{"compound": "BaZrZn₁₀", "space_group": "Pmmm", "method": "ML-DFT-r2SCAN", "reflectivity at 633 nm [%]": 56.9}
{"compound": "Ag₂SeF", "space_group": "R3̄m", "method": "ML-DFT-r2SCAN", "reflectivity at 633 nm [%]": 38.7}
{"compound": "Sm₅Rh₂Ga₂", "space_group": "Cmce", "method": "ML-DFT-r2SCAN", "reflectivity at 633 nm [%]": 54.9}
{"compound": "PuNp2Se2N3F", "space_group": "Fddd", "method": "ML-r²SCAN+rVV10", "reflectivity at 633 nm [%]": 31.6}
{"compound": "YPd5As2", "space_group": "Immm", "method": "ML-DFT-r2SCAN", "reflectivity at 633 nm [%]": 52.0}
{"compound": "YCoAg₂Sn₂", "space_group": "P3m1", "method": "ML-DFT-r2SCAN", "reflectivity at 633 nm [%]": 53.1}
{"compound": "CaPt₂Al", "space_group": "Pmmn", "method": "ML-DFT-r2SCAN", "reflectivity at 633 nm [%]": 62.1}
{"compound": "BaInAl₃", "space_group": "I4mm", "method": "ML-DFT-r2SCAN", "reflectivity at 633 nm [%]": 59.1}
{"compound": "ScCuZn₃", "space_group": "P2₁/m", "method": "ML-DFT-r2SCAN", "reflectivity at 633 nm [%]": 62.0}
{"compound": "Ho₅Rh₃", "space_group": "P6₃/mcm", "method": "ML-DFT-r2SCAN", "reflectivity at 633 nm [%]": 56.0}
{"compound": "FePd3Ga2", "space_group": "P-3m1", "method": "ML-DFT-r2SCAN", "reflectivity at 633 nm [%]": 58.2}
{"compound": "La₃AgN₃", "space_group": "P4/mmm", "method": "ML-DFT-r2SCAN", "reflectivity at 633 nm [%]": 23.0}